Surrogate-model predictions

ML-HSE06 predicts that a Mn_i interstitial beside Nb in place of one In atom in CuAu-type InGaAs2 (an ordered alloy) has a binding energy of the +1 complex of 0.55 eV. ML-estimated HSE06 predicts that the Ag-on-Cd substitution as a nearest neighbour of B on the Cd sublattice in zinc-blende CdTe has a binding energy of the neutral pair of 1.71 eV.